Estimated by a model fitted to DFT

| crystal | case | theory | remark | result |
|---|---|---|---|---|
| α-Al2O3 | one N atom in an interstitial position next to Ge at a site normally held by Al | ML-estimated HSE06 | shallow levels aren't counted | +1/0 level relative to the VBM 2.95 eV |
| polar orthorhombic HfO2 | Ti at a Hf site beside In replacing a Hf atom | ML-HSE06 | shallow levels aren't counted | position of the -2/-3 level above the VBM 5.35 eV |